Li4HgGe2Te7 in C2/c
functional: ML-r2SCAN
vibrational free energy (1000 K): -479 meV/atom

Fr2Rh3S4 in Fmmm
functional: ML-r²SCAN+rVV10 shifted to the HSE06 gap
refractive index at 589 nm: 3.08

Ti3AlC2/AlN(10-10) interface
functional: ML-r²SCAN with HSE06 band edges
remark: this method failed a lab check
hole barrier: 3.10 eV

MgMoAs2O8 in C2/c
functional: ML-r²SCAN+U
largest spin moment within a sphere: 1.06 μB

YTiSn2 in R-3m
functional: ML-r2SCAN
lowest plasma frequency: 2.01 eV

CrMoO4Cl in P21/c
functional: ML-r²SCAN + spin-orbit coupling
conduction spin splitting coefficient α: 0.0000 eV Å

Mg3Ni2Ir4 in C2/m
functional: ML-r2SCAN
least unscreened plasma energy over polarisations: 2.39 eV

SrH3SBr3 in P21/c
functional: ML-r²SCAN+rVV10 shifted to the HSE06 gap
refractive index at long wavelengths: 1.80

Sr-ended SrHfO3(101)–Al(111) interface
functional: ML-r²SCAN+rVV10
remark: this method failed a lab check
work of adhesion (at most twice the metal's surface energy): 1.02 J/m²

Ba3SrCo4H5F15 in Pna21
functional: ML-r²SCAN+U
hole density of states mass: 24.4 m_e

tetragonal Ca2ZnN2(001)/tetragonal SnO2(110) junction, lattice match 2
functional: ML-r²SCAN+rVV10 with HSE06 band edges
conduction offset (film less substrate): 1.91 eV

SrLa3As3PRh8 in P-4
functional: ML-r2SCAN
states at Fermi level: 0.449 per eV per atom

La3ZnO in C2/m
functional: ML-r2SCAN
interband ε2 (3 eV): 6.48

Y2CuGe3 in P6/mmm
functional: ML-r2SCAN
vibrational free energy (200 K): 3.2 meV/atom

LaIrAs3 in I4mm
functional: ML-r2SCAN
lowest plasmon: 16.5 eV

YTaO4(−111)–Al(111) interface
functional: ML-r²SCAN+rVV10
spacing: 1.86 Å